## KAgNb₂Si₄O₁₄(001) slab [P2₁]
ML-DFT-r2SCAN results
specific surface energy: 0.8 J/m^2

## Pd₂B(110) slab [P4₂/mnm]
ML-DFT-r2SCAN results
specific surface energy: 1.4 J/m^2

## YRh₂(10-10) slab [P6₃/mmc]
ML-DFT-r2SCAN results
specific surface energy: 1.9 J/m^2

## ErMnSb(013) slab [Imma]
ML-DFT-r2SCAN results
specific surface energy: 1.0 J/m^2

## WFe₂Ir(110) slab [P4/mmm]
ML-DFT-r2SCAN results
specific surface energy: 2.8 J/m^2

## Cu₂NiPdPb₄(2-1-11) slab [P-31c]
ML-DFT-r2SCAN results
specific surface energy: 0.7 J/m^2

## InAl₂N₃(310) slab [P4₂/mnm]
ML-DFT-r2SCAN results
specific surface energy: 2.0 J/m^2

## YTa₁₀Ti₃P₁₀Os₁₆(100) slab [Pnma]
ML-DFT-r2SCAN results
specific surface energy: 2.4 J/m^2

## CaBiFeB₂O₇(112) slab [Cmm2]
ML-DFT-r2SCAN results
specific surface energy: 0.8 J/m^2

## CaZnGa₂Ge(112) slab [I-4m2]
ML-DFT-r2SCAN results
specific surface energy: 0.6 J/m^2

## Sc₃ZnO(111) slab [Pm-3m]
ML-r2SCAN+rVV10 results
specific surface energy: 1.8 J/m^2

## Ni3PdCu [C2/m], (100) surface
ML-DFT-r2SCAN results
specific surface energy: 1.9 J/m^2